Surrogate-model predictions

Pt(100) on Co₂FeSi(110); ML-predicted r²SCAN+rVV10; work of separation 4.77 J/m²
Fe₃Al₂Si₄(001) on NbPd₃(112); ML-predicted r²SCAN+rVV10; work of separation 3.81 J/m²
hexagonal C(0001) on Au(100); ML-predicted r²SCAN+rVV10; work of separation 0.48 J/m²
Y₂C₃(100) on Au(100); ML-predicted r²SCAN+rVV10; work of separation 2.48 J/m²